Surrogate-model predictions

ML-HSE06 gives a Sc-for-La substitution paired with a H interstitial defect in hexagonal lanthanum(III) oxide (P-3m1) a binding energy (neutral defects, positive = bound) of 0.36 eV.

ML-predicted HSE06 predicts that In at a substitutional site paired with Si at a substitutional site in diamond-cubic germanium has a binding energy (neutral defects, positive = bound) of 0 eV.

ML-estimated HSE06 gives a Li interstitial defect paired with a Li interstitial defect in elemental silicon-I a binding energy (EF at the VBM, positive = bound) of -0.39 eV.

estimated HSE06 gives a C-for-Si substitution paired with a Sr-for-Si substitution in quartz (silicon dioxide) (P3221) a binding energy (neutral defects, positive = bound) of 1.93 eV.